orthorhombic Au1 Sc1 Sn1 Zr1 (Cmmm) by ML-r²SCAN => predicted E_g 0.00 eV
Y3Ru2Ge (P4/mmm) by ML-r²SCAN => K_0 103 GPa